{"formula": "Ni3Ru on an Al2O3 substrate, interfacial oxygen 4.5 nm⁻²", "xc": "ML-DFT-r2SCAN", "remark": "a learned potential made the glass", "work per unit area to separate the interface without relaxation [J/m^2]": 2.00}
{"formula": "RuIr on an Al2O3 substrate", "xc": "ML-DFT-r2SCAN", "remark": "a learned potential made the glass", "work per unit area to separate the interface without relaxation [J/m^2]": 1.62}
{"formula": "Re3Hf on a SiO2 substrate", "xc": "ML-DFT-r2SCAN", "remark": "a learned potential made the glass", "work per unit area to separate the interface without relaxation [J/m^2]": 2.36}
{"formula": "Mn3Ba on amorphous HfO2", "xc": "ML-DFT-r2SCAN", "remark": "a learned potential made the glass", "work per unit area to separate the interface without relaxation [J/m^2]": 2.08}
{"formula": "crystalline TaZrC2 on an Al2O3 substrate, interfacial oxygen 2 nm⁻²", "xc": "ML-DFT-r2SCAN", "remark": "a learned potential made the glass", "work per unit area to separate the interface without relaxation [J/m^2]": 3.09}
{"formula": "crystalline W3Rh on an Al2O3 substrate", "xc": "ML-DFT-r2SCAN", "remark": "a learned potential made the glass", "work per unit area to separate the interface without relaxation [J/m^2]": 2.47}
{"formula": "Re3Ta on a ZrO2 substrate", "xc": "ML-DFT-r2SCAN", "remark": "a learned potential made the glass", "work per unit area to separate the interface without relaxation [J/m^2]": 3.35}
{"formula": "Y3Co on a HfO2 substrate", "xc": "ML-DFT-r2SCAN", "remark": "a learned potential made the glass", "work per unit area to separate the interface without relaxation [J/m^2]": 3.59}
{"formula": "Sb3Be on amorphous HfO2", "xc": "ML-DFT-r2SCAN", "remark": "a learned potential made the glass", "work per unit area to separate the interface without relaxation [J/m^2]": 1.55}
{"formula": "crystalline TiWN2 on amorphous ZrO2", "xc": "ML-DFT-r2SCAN", "remark": "a learned potential made the glass", "work per unit area to separate the interface without relaxation [J/m^2]": 2.46}
{"formula": "V3Ru on amorphous ZrO2", "xc": "ML-DFT-r2SCAN", "remark": "a learned potential made the glass", "work per unit area to separate the interface without relaxation [J/m^2]": 3.41}
{"formula": "ZrTa on a SiO2 substrate", "xc": "ML-DFT-r2SCAN", "remark": "a learned potential made the glass", "work per unit area to separate the interface without relaxation [J/m^2]": 2.93}
{"formula": "largely disordered Zr3Rh on a HfO2 substrate, interfacial oxygen 4.5 nm⁻²", "xc": "ML-DFT-r2SCAN", "remark": "a learned potential made the glass", "work per unit area to separate the interface without relaxation [J/m^2]": 3.83}
{"formula": "CuRe on amorphous SiO2", "xc": "ML-DFT-r2SCAN", "remark": "a learned potential made the glass", "work per unit area to separate the interface without relaxation [J/m^2]": 0.63}
{"formula": "crystalline IrC on a ZrO2 substrate, interfacial oxygen 2 nm⁻²", "xc": "ML-DFT-r2SCAN", "remark": "a learned potential made the glass", "work per unit area to separate the interface without relaxation [J/m^2]": 2.83}
{"formula": "Co3W on a ZrO2 substrate", "xc": "ML-DFT-r2SCAN", "remark": "a learned potential made the glass", "work per unit area to separate the interface without relaxation [J/m^2]": 2.37}
{"formula": "largely disordered CaMo on a ZrO2 substrate", "xc": "ML-DFT-r2SCAN", "remark": "a learned potential made the glass", "work per unit area to separate the interface without relaxation [J/m^2]": 3.84}
{"formula": "FeSn on amorphous ZrO2", "xc": "ML-DFT-r2SCAN", "remark": "a learned potential made the glass", "work per unit area to separate the interface without relaxation [J/m^2]": 0.35}
{"formula": "crystalline ZrC on an Al2O3 substrate", "xc": "ML-DFT-r2SCAN", "remark": "a learned potential made the glass", "work per unit area to separate the interface without relaxation [J/m^2]": 1.63}
{"formula": "crystalline NbW on amorphous ZrO2", "xc": "ML-DFT-r2SCAN", "remark": "a learned potential made the glass", "work per unit area to separate the interface without relaxation [J/m^2]": 3.30}
{"formula": "Rh3Pb on amorphous HfO2", "xc": "ML-DFT-r2SCAN", "remark": "a learned potential made the glass", "work per unit area to separate the interface without relaxation [J/m^2]": 0.69}
{"formula": "Tc3Ta on an Al2O3 substrate", "xc": "ML-DFT-r2SCAN", "remark": "a learned potential made the glass", "work per unit area to separate the interface without relaxation [J/m^2]": 2.38}
{"formula": "largely disordered Zr3La on amorphous Al2O3 with 7 O/nm² between them", "xc": "ML-DFT-r2SCAN", "remark": "a learned potential made the glass", "work per unit area to separate the interface without relaxation [J/m^2]": 2.74}
{"formula": "crystalline Hf3Zr on an Al2O3 substrate, interfacial oxygen 4.5 nm⁻²", "xc": "ML-DFT-r2SCAN", "remark": "a learned potential made the glass", "work per unit area to separate the interface without relaxation [J/m^2]": 2.82}
{"formula": "TiSi3 on a ZrO2 substrate, interfacial oxygen 7 nm⁻²", "xc": "ML-DFT-r2SCAN", "remark": "a learned potential made the glass", "work per unit area to separate the interface without relaxation [J/m^2]": 3.09}
{"formula": "CaTi on a ZrO2 substrate", "xc": "ML-DFT-r2SCAN", "remark": "a learned potential made the glass", "work per unit area to separate the interface without relaxation [J/m^2]": 3.72}
{"formula": "crystalline W3AlN4 on a HfSiO4 substrate", "xc": "ML-DFT-r2SCAN", "remark": "a learned potential made the glass", "work per unit area to separate the interface without relaxation [J/m^2]": 1.29}
{"formula": "Co3C on a HfO2 substrate", "xc": "ML-DFT-r2SCAN", "remark": "a learned potential made the glass", "work per unit area to separate the interface without relaxation [J/m^2]": 1.88}
{"formula": "crystalline Mo3ZrC4 on a SiO2 substrate", "xc": "ML-DFT-r2SCAN", "remark": "a learned potential made the glass", "work per unit area to separate the interface without relaxation [J/m^2]": 0.78}
{"formula": "crystalline ZrWC2 on a HfSiO4 substrate", "xc": "ML-DFT-r2SCAN", "remark": "a learned potential made the glass", "work per unit area to separate the interface without relaxation [J/m^2]": 1.26}
{"formula": "Ru3Fe on a HfSiO4 substrate, interfacial oxygen 2 nm⁻²", "xc": "ML-DFT-r2SCAN", "remark": "a learned potential made the glass", "work per unit area to separate the interface without relaxation [J/m^2]": 1.13}
{"formula": "Re on amorphous SiO2", "xc": "ML-DFT-r2SCAN", "remark": "a learned potential made the glass", "work per unit area to separate the interface without relaxation [J/m^2]": 1.35}